SnGeO3 (R-3) was studied in ML-r2SCAN+rVV10, where its electron effective mass equals 0.90 electron masses. Within ML-DFT (r2SCAN), the (2-10) surface of Ba24SnZr5O36 (P-1) is found to have an ionization energy of 3.44 eV. amorphous Ag17Te83 was studied in ML-r2SCAN+rVV10 (remark: a learned potential made the glass), where its Young's modulus equals 27.1 GPa. Within ML-hybrid DFT (HSE06), ZrCaBaO4 (I4mm) is found to have an electronic permittivity of 3.81. Within ML-r2SCAN with HSE06 band edges, an interstitial Zn atom in TaKS3 (Pnma) (under the most favorable growth conditions for the defect) (remark: further charges may be stable) is found to have a formation energy with Fermi level in mid gap of 0.17 eV. Within ML-DFT (r2SCAN), a (11-20)-oriented surface of Au3Ni2Mn (P-3m1) is found to have a work function of 4.85 eV. Within ML-r2SCAN+rVV10 with HSE06 band edges, Pm-3m CoAl(110) on C2/m AlNbO4(001) (remark: this method failed a lab check) is found to have an electron barrier of 0.83 eV. Within an ML model of a dielectric-dependent hybrid + spin-orbit coupling, the interface of β-AlIn0.5Ga0.5O3 with β-AlIn0.25Ga0.75O3, strained to β-Al0.75Ga1.25O3 (001) (remark: this method failed a lab check) is found to have a hole barrier from the first layer into the second of 0.23 eV.